Machine-learning estimates, not calculations

Ce(111) on YPO4(100) (zircon structure)
functional: ML-estimated r²SCAN+rVV10
remark: this method failed a lab check: a work of adhesion's change between two substrates
work of separation: 1.27 J/m²

orthorhombic V6Si5(010) grown on tetragonal indium(101)
functional: ML-estimated r²SCAN+rVV10
work of separation: 2.02 J/m²

film of iridium(001) on tantalum nitride (10−11) (ε-TaN structure)
functional: ML-estimated r²SCAN+rVV10
remark: this method has passed no lab check, and failed one on pairs that react
work of separation: 4.35 J/m²

hexagonal NbAu2(10-10) grown on hexagonal yttrium fluorosulfide (0001)
functional: ML-estimated r²SCAN+rVV10
remark: this method failed a lab check: work of separation
work of separation: 1.36 J/m²

orthorhombic chromium tetraboride (001) grown on tetragonal diplatinum silicide (101)
functional: ML-estimated r²SCAN+rVV10
work of separation: 3.23 J/m²

cubic holmium monotelluride (100) grown on trigonal titanium diselenide (0001)
functional: ML-estimated r²SCAN+rVV10
work of separation: 0.91 J/m²

I4/mmm TiGa3(112) on Fm-3m YB12(110)
functional: ML-estimated r²SCAN+rVV10
work of separation: 3.03 J/m²

cubic YPt3(100) grown on cubic indium antimonide (100)
functional: ML-estimated r²SCAN+rVV10
remark: this method failed a lab check: work of separation
work of separation: 2.64 J/m²

Pnma IrSi(011) on I4/mmm SrO2(001)
functional: ML-estimated r²SCAN+rVV10
remark: this method failed a lab check: work of separation
work of separation: 2.54 J/m²

tetragonal tungsten disilicide (001) grown on hexagonal SrAgP(10-14)
functional: ML-estimated r²SCAN+rVV10
remark: this method failed a lab check: work of separation
work of separation: 1.66 J/m²

rhombohedral KHoS2(10-14) grown on cubic barium stannate (100)
functional: ML-estimated r²SCAN+rVV10
work of separation: 1.91 J/m²

I-42m Cu2CdGeSe4(001) on P63/mmc SrCuAs(10-10)
functional: ML-estimated r²SCAN+rVV10
work of separation: 0.85 J/m²

cubic gold(100) grown on cubic HoTl(110)
functional: ML-estimated r²SCAN+rVV10
work of separation: 2.75 J/m²

tetragonal Zr9S2(001) grown on tetragonal potassium tetrachloropalladate(II) (001)
functional: ML-estimated r²SCAN+rVV10
remark: this method failed a lab check: work of separation
work of separation: 1.77 J/m²

cubic terbium monotelluride (100) grown on cubic radium(110)
functional: ML-estimated r²SCAN+rVV10
work of separation: 0.82 J/m²

tetragonal hafnium oxide (001) grown on cubic strontium fluoride (111)
functional: ML-estimated r²SCAN+rVV10
work of separation: 1.43 J/m²